Crystal, Space group, Case, Functional, Remark, Formation energy with Fermi level at valence band top (charge -1) [eV]
ScTlS3, Cmc21, "substitutional vanadium impurity at the Sc site, at the allowed chemical potentials that minimize its formation energy", ML-r2SCAN+rVV10 with HSE06 band edges, further charges may be stable, 1.6
Dy3CuAsSe7, P63, "O on As's site, in the growth that favours it most", ML-r2SCAN with HSE06 band edges, further charges may be stable, 3.1
Cu3Ga3Te4Se2, C2, "substitutional I impurity at the Te site, at the allowed chemical potentials that minimize its formation energy", ML-r2SCAN+rVV10 with HSE06 band edges, further charges may be stable, 3.1
ordered Ge0.1875Si0.8125, P1, "substitutional Al impurity at the Ge site, at the allowed chemical potentials that minimize its formation energy", ML-r2SCAN with HSE06 band edges, further charges may be stable, 1.1
K4ZnP2, R-3m, "P-on-Zn antisite defect, at the allowed chemical potentials that minimize its formation energy", ML-r2SCAN+rVV10 with HSE06 band edges, further charges may be stable, 2.1
ordered Ga0.875Al0.125As, F-43m, "substitutional C impurity at the As site, at the allowed chemical potentials that minimize its formation energy", ML-r2SCAN with HSE06 band edges, further charges may be stable, 2.1
ordered Sr0.5Ca0.5O, I41/amd, "substitutional Ag impurity at the Ca site, at the allowed chemical potentials that minimize its formation energy", ML-r2SCAN with HSE06 band edges, further charges may be stable, 3.0
ZnZrN2, P3m1, "H interstitial defect, at the allowed chemical potentials that minimize its formation energy", ML-r2SCAN with HSE06 band edges, further charges may be stable, 4.1
Ca5Al2P6, Pbam, "substitutional F impurity at the P site, at the allowed chemical potentials that minimize its formation energy", ML-r2SCAN with HSE06 band edges, further charges may be stable, 2.4
Sc4In2O9, P-3c1, "substitutional Cl impurity at the O site, at the allowed chemical potentials that minimize its formation energy", ML-r2SCAN with HSE06 band edges, further charges may be stable, 8.4
C6H6Br2, P3221, "Br self-interstitial, at the allowed chemical potentials that minimize its formation energy", ML-r2SCAN+rVV10 with HSE06 band edges, further charges may be stable, 5.7
AgHg2AlTe4, I-42m, "substitutional Ni impurity at the Al site, at the allowed chemical potentials that minimize its formation energy", ML-r2SCAN+rVV10 with HSE06 band edges, further charges may be stable, 1.4
Hf2SnS6, C2/m, "Al on Sn's site, in the growth that favours it most", ML-r2SCAN+rVV10 with HSE06 band edges, further charges may be stable, 1.5
CsTeO2F, Cm, "O-on-F antisite defect, at the allowed chemical potentials that minimize its formation energy", ML-r2SCAN with HSE06 band edges, further charges may be stable, 2.7
AlGeO3, P-31m, "N on O's site, in the growth that favours it most", ML-r2SCAN with HSE06 band edges, further charges may be stable, 5.6
InGeSe, R-3m, "substitutional Sb impurity at the Se site, at the allowed chemical potentials that minimize its formation energy", ML-r2SCAN+rVV10 with HSE06 band edges, further charges may be stable, 1.1
BaLaInOSe2, Cmcm, "In-site vacancy, at the allowed chemical potentials that minimize its formation energy", ML-r2SCAN+rVV10 with HSE06 band edges, further charges may be stable, 1.1
As2S3, P-1, "substitutional Cl impurity at the S site, at the allowed chemical potentials that minimize its formation energy", ML-r2SCAN+rVV10 with HSE06 band edges, further charges may be stable, 2.7
CsZn2(HVO4)(VO4), P-1, "interstitial H, in the growth that favours it most", ML-r2SCAN with HSE06 band edges, further charges may be stable, 5.9
AgAlSe2, I-42d, "substitutional Fe impurity at the Al site, at the allowed chemical potentials that minimize its formation energy", ML-r2SCAN with HSE06 band edges, further charges may be stable, 1.7
SbSiTe3, R-3, "substitutional F impurity at the Te site, at the allowed chemical potentials that minimize its formation energy", ML-r2SCAN+rVV10 with HSE06 band edges, further charges may be stable, 2.1
Ba3SbN, P63/mmc, "substitutional Te impurity at the Sb site, at the allowed chemical potentials that minimize its formation energy", ML-r2SCAN+rVV10 with HSE06 band edges, further charges may be stable, 2.6
ordered Mg0.5Zn0.5Se, R3m, "substitutional Al impurity at the Mg site, at the allowed chemical potentials that minimize its formation energy", ML-r2SCAN+rVV10 with HSE06 band edges, further charges may be stable, 4.4